Machine-learning estimates, not calculations

cubic ZrW2(110)/orthorhombic BaAu2P4(001) by estimated r2SCAN+rVV10 (remark: this method failed a lab check: work of separation) → work of separation per unit area 3.94 J m-2
Cmcm BaPd(010) on Pm-3m NbIr3(110) by estimated r2SCAN+rVV10 → work of separation per unit area 2.39 J m-2
hexagonal Co(0001)/cubic HfB12(111) by estimated r2SCAN+rVV10 → work of separation per unit area 5.59 J m-2
Cmc21 Y3GaO6(110) on P-3m1 BaMg2P2(10-11) by estimated r2SCAN+rVV10 → work of separation per unit area 1.03 J m-2